NaBaAs (P-6m2), As monovacancy / ML-r2SCAN+rVV10 with HSE06 band edges (remark: further charges may be stable) / (+/0) thermodynamic transition level above the valence band edge 1.2 eV
LaFe2MgSi (P4/nmm), (101) surface / ML-r²SCAN / work function 2.9 eV